Estimated by a model fitted to DFT

compound, space group, case, method, result
baddeleyite-type hafnium dioxide, -, K_i-C_O pair, ML-predicted HSE06, "binding energy of the complex (neutral pair from neutral constituents, positive = bound) 3.31 eV"
baddeleyite (zirconium oxide), -, Si_Zr-Na_Zr pair, ML-predicted HSE06, "binding energy of the complex (Fermi level at the host's own trapped hole's level, positive = bound) 0.72 eV"
wurtzite gallium mononitride, P63mc, Hf_Ga-C_N pair, ML-estimated HSE06, "binding energy of the complex (C_N× + Hf_Ga• ⇌ (C_N-Hf_Ga)•, positive = bound) 0.03 eV"
4H-SiC, P63mc, "vanadium (V, which isn't a vacancy) on Si's site next to interstitial Ni", estimated HSE06, "binding energy of the complex (vanadium_Si× + Ni_i• ⇌ (vanadium_Si-Ni_i)•, positive = bound) 0.92 eV"
zinc-blende CdTe, F-43m, As on Te's site next to Si on Cd's site, ML-estimated HSE06, "binding energy of the complex (neutral pair from neutral constituents, positive = bound) 1.96 eV"
2H-aluminium nitride, -, H_i-C_i pair, ML-estimated HSE06, "binding energy of the complex (C_i× + H_i• ⇌ (C_i-H_i)•, positive = bound) 1.68 eV"
h-boron nitride, -, O_N-Ca_B pair, ML-predicted HSE06, "binding energy of the complex (p-type limit, EF = Ev, positive = bound) 1.27 eV"
monoclinic gallia, -, Ta_Ga-Li_Ga pair, ML-predicted HSE06, "binding energy of the complex (Fermi level at the host's own trapped hole's level, positive = bound) -0.24 eV"
bixbyite indium sesquioxide, Ia-3, Ni_i-Si_O pair, ML-predicted HSE06, "binding energy of the complex (Si_O× + Ni_i• ⇌ (Si_O-Ni_i)•, positive = bound) 1.42 eV"
α-quartz germanium oxide, -, Ti_Ge-In_Ge pair, ML-HSE06, "binding energy of the complex (EF = Ev + Eg/2, positive = bound) 0.01 eV"
zircon-type hafnium(IV) silicate, -, Sc_Si-F_O pair, ML-HSE06, "binding energy of the complex (neutral pair from neutral constituents, positive = bound) 6.6 eV"
monoclinic HfZrO4 (hafnium zirconate), Pc, "Na_Hf-La_Zr pair, ordered alloy phase", surrogate HSE06, "binding energy of the complex (La_Zr• + Na_Hf• ⇌ (La_Zr-Na_Hf)••, positive = bound) 0.82 eV"
quartz (silicon(IV) oxide), P3221, C_O-As_O pair, estimated HSE06, "binding energy of the complex (As_O• + C_O× ⇌ (As_O-C_O)•, positive = bound) 3.75 eV"
zinc blende aluminium arsenide, -, Mn_i-Fe_i pair, surrogate HSE06, "binding energy of the complex (Fe_i× + Mn_i× ⇌ (Fe_i-Mn_i)×, positive = bound) 0.44 eV"
α-Al2O3, R-3c, Lu on Al's site next to P on Al's site, ML-estimated HSE06, "binding energy of the complex (Lu_Al× + P_Al′′ ⇌ (Lu_Al-P_Al)′′, positive = bound) 0.71 eV"
C, Fd-3m, Sn on C's site next to interstitial Ni, ML-HSE06, "binding energy of the complex (neutral pair from neutral constituents, positive = bound) 0.55 eV"